Predictions of a model fitted to DFT for real and hypothetical materials (not first-principles results).

Formula; Symmetry; Method; CB1–CB2 separation [eV]
C₁₆F₂₁ClOIr; P1̄; ML-r²SCAN+rVV10; 0.83